Machine-learning estimates, not calculations

When a film of Rb2Te(111) on Hf2N2S(0001) is calculated with estimated r2SCAN+rVV10, the work of separation W_sep is 0.4 J/m².
When a film of ErMg(100) on LaGa2(10-12) is calculated with estimated r2SCAN+rVV10, the work of separation W_sep is 2.4 J/m².
When a film of NiSi(001) on AuBr(001) is calculated with estimated r2SCAN+rVV10 (remark: this method failed a lab check: work of separation), the work of separation W_sep is 0.4 J/m².
We ran estimated r2SCAN+rVV10 on Fd-3m LuIr2(100) on Fd-3m Si(100) (remark: this method failed a lab check: work of separation) and found that its work of separation W_sep is 4.9 J/m².
We ran estimated r2SCAN+rVV10 on a film of LiZn(110) on SrNb2O6(010) (remark: this method failed a lab check: work of separation) and found that its work of separation W_sep is 1.2 J/m².
We ran estimated r2SCAN+rVV10 on a film of MnIr(112) on Ta5B6(010) and found that its work of separation W_sep is 4.8 J/m².
We ran estimated r2SCAN+rVV10 on a film of HoTe(100) on BaMg2As2(10-11) (remark: this method failed a lab check: work of separation) and found that its work of separation W_sep is 0.7 J/m².
We ran estimated r2SCAN+rVV10 on a film of Zr3AlN(010) on rhombohedral Ga2O3(10-11) (remark: this method failed a lab check: work of separation) and found that its work of separation W_sep is 3.8 J/m².
When a film of Mo2C(010) on ZrN(100) is calculated with estimated r2SCAN+rVV10, the work of separation W_sep is 3 J/m².
When a film of PtTe(0001) on KInTe2(110) is calculated with estimated r2SCAN+rVV10 (remark: this method failed a lab check: work of separation), the work of separation W_sep is 0.3 J/m².
When I4/mmm WSi2(001) on Fm-3m AgBr(100) is calculated with estimated r2SCAN+rVV10 (remark: this method failed a lab check: work of separation), the work of separation W_sep is 1.2 J/m².
When Ce(001) on Ti2N(110) (anti-rutile structure) is calculated with estimated r2SCAN+rVV10 (remark: this method has passed no lab check, and failed one on pairs that react), the work of separation W_sep is 2.8 J/m².
We ran estimated r2SCAN+rVV10 on P63/mmc Ru(0001) on I4/mcm TiSb2(101) and found that its work of separation W_sep is 3.3 J/m².
When a film of V3B2(110) on Ti3AlN(100) is calculated with estimated r2SCAN+rVV10, the work of separation W_sep is 4.2 J/m².
When an Ir(001) coating on NaTaO3(001) is calculated with estimated r2SCAN+rVV10 (remark: this method failed a lab check: a work of adhesion's change between two substrates), the work of separation W_sep is 1.4 J/m².
We ran estimated r2SCAN+rVV10 on F-43m CdS(100) on Cmce Ba2PdF6(100) and found that its work of separation W_sep is 0.7 J/m².
We ran estimated r2SCAN+rVV10 on a film of NiSi2(111) on Ag2SO4(001) (remark: this method failed a lab check: work of separation) and found that its work of separation W_sep is 1.4 J/m².
We ran estimated r2SCAN+rVV10 on Pm-3m TbMg(110) on I-4 ZnGa2Se4(100) (remark: this method failed a lab check: work of separation) and found that its work of separation W_sep is 1.7 J/m².
When a film of RuB2(110) on Ru(0001) is calculated with estimated r2SCAN+rVV10, the work of separation W_sep is 4.7 J/m².
When a film of SrHg(100) on Pt2Si(100) is calculated with estimated r2SCAN+rVV10, the work of separation W_sep is 2.6 J/m².
When R3m NiS(11-20) on Pm-3m RuAl(100) is calculated with estimated r2SCAN+rVV10, the work of separation W_sep is 3.7 J/m².
When a film of MoC(10-10) on ZrRu(111) is calculated with estimated r2SCAN+rVV10, the work of separation W_sep is 5.1 J/m².
We ran estimated r2SCAN+rVV10 on a film of CuScO2(10-10) on Cu2CdGeTe4(103) and found that its work of separation W_sep is 0.6 J/m².
When a film of Sb(0001) on V2AlC(0001) is calculated with estimated r2SCAN+rVV10, the work of separation W_sep is 2.1 J/m².